Estimates, from a fitted model

Columns: ML-estimated atomic volume Ω [Å³]; ML-estimated Debye temperature Θ_D [K]
Nb3Se5, 20 230
FeH4S2NO8, 10.4 390
AuBr7Te, 34 100
RbBa6SrP7O25, 16.0 350
Re4Ta2Hf [No. 58], 16.5 300
Ba2O24Te10Zr, 16.3 260
Hg5In3, 24 88
Nd2Fe5H7C4O14, 10.8 400